hexagonal Sr$_{7}$Ge$_{3}$ (P6$_{3}$mc, #186)
functional: ML-HSE06
electronic contribution to the dielectric constant: 13.7

orthorhombic CoFeSr$_{2}$Se$_{4}$ (Pmn2$_{1}$, #31)
functional: ML-r2SCAN
bulk elastic modulus: 42.8 GPa